These calculated values have been blurred a little, so none is exact.

We consider the F interstitial at the interface between Si0.5Ge0.5 and the Ge(001) substrate (incorporated dose: 1.55x10^14 at/cm2) (remark: the alloy is an ordered stand-in), for which the approximate r2SCAN meta-GGA site energy inside Si0.5Ge0.5 with respect to that inside Ge is -0.2 eV.
Q: What is the approximate r2SCAN meta-GGA partition energy ΔE_part (in Ge relative to in Si) for P incorporated on Ge or Si sites at the boundary between the Ge layer and the underlying Si(111) (incorporated dose: 1.95x10^14 at/cm2)? A: about 0.31 eV.
We consider F as an interstitial at the interface of Ge on Si(001) (1.69×10¹⁴ per cm²), for which the approximate r2SCAN meta-GGA partition energy ΔE_part (in Ge relative to in Si) is -0.17 eV.
Modelling Sn in place of Ga or In at the interface of In0.5Ga0.5P on GaAs(001) (1.56×10¹⁴ per cm²) with approximate HSE06 hybrid DFT, one finds that the partitioning energy (bulk In0.5Ga0.5P minus bulk GaAs) is 0.1 eV.
With approximate HSE06 hybrid DFT, the site energy inside GaAs with respect to that inside Ge for the Na interstitial at the interface between GaAs and the Ge(110) substrate (incorporated dose: 1.46x10^14 at/cm2) is about 0.1 eV.
The value we adopt for the approximate HSE06 hybrid DFT partition energy ΔE (in Si − in Si0.75Ge0.25) of N substituting for Ge or Si at the Si/Si0.75Ge0.25(001) interface (incorporated dose: 1.66x10^14 at/cm2) (remark: another sort of site lies lower; the alloy is an ordered stand-in; a nearly equal site gives another shift) is 0.01 eV.
